Machine-learning estimates, not calculations

Within estimated HSE06, the Fe_i-K_i pair in MgO (Fm-3m) (remark: shallow levels aren't counted) is found to have a location of ε(+4/+3) above the valence band edge of 0.98 eV.
B at an Al site next to a Na_i interstitial in w-AlN was studied in ML-estimated HSE06 (remark: shallow levels aren't counted), where its E(+1/-1) − E_VBM equals 5.2 eV.
Within ML-HSE06, the Na_In-Zr_In complex in zinc-blende InP (F-43m) is found to have a binding energy in the neutral charge state of 1.6 eV.
Within ML-estimated HSE06, the C_O-V_Si pair in low quartz (SiO2) is found to have a binding energy for all-neutral constituents of 6.77 eV.
B in place of one Ga atom next to Fe in place of one Ga atom in zinc-blende GaAs was studied in ML-estimated HSE06, where its complex binding energy for total charge 0 equals 0.02 eV.
A complex of the Sr_Be substitutional defect and Mg at a site normally held by Be at nearest-neighbour separation in wurtzite BeO was studied in estimated HSE06, where its complex binding energy, Mg_Be(0) + Sr_Be(0) → Mg_Be–Sr_Be(0) equals 0.11 eV.
Within surrogate HSE06, the Ti interstitial in charge state +3 in HfO2 (P21/c) (monoclinic) is found to have a migration energy of 2.53 eV.
Within ML-predicted HSE06, W_int, q = +6 in Al2O3 (corundum) is found to have a migration enthalpy of 4.99 eV.
Within surrogate HSE06, a Mn_i interstitial beside a Ge_C substitution in diamond (C) is found to have a binding energy of the +1 complex of 0.44 eV.
Within surrogate HSE06, interstitial hydrogen next to an extra, interstitial lithium atom in wurtzite ZnO (P63mc) is found to have a binding energy, neutral complex from neutral partners of -0.32 eV.
The Cl_C-N_C pair in 4H-SiC was studied in estimated HSE06, where its fixed-charge binding energy (q = +3) equals -0.68 eV.
As on Hf's site next to Sr on Hf's site in HfZrO4 (Pc) (an ordered alloy) was studied in ML-HSE06 (remark: shallow levels aren't counted), where its transition level below conduction band (-3/-5) equals 0.5 eV.
Within estimated HSE06, H at an interstitial site and one P atom in place of a host Si atom side by side in silicon (remark: shallow levels aren't counted) is found to have a CBM-referenced depth of ε(+2/0) of 1.06 eV.
Within surrogate HSE06, Ga substituting for O immediately neighbouring H at an interstitial site in quartz-type GeO2 is found to have a binding energy (positive if they attract) (Fermi level at the host's own trapped hole's level) of -1.14 eV.
Within ML-HSE06, the nearest-neighbour configuration of the Li_i defect and the Na interstitial in alpha-GaN is found to have a binding energy (attraction positive) for Li_i(+1) + Na_i(+1) → Li_i–Na_i(+2) of -0.29 eV.
Substitutional sulfur complexed with vanadium at an interstitial site in diamond-cubic Ge was studied in estimated HSE06, where its E_bind (positive = bound) for Fermi energy at the valence band edge equals 0.35 eV.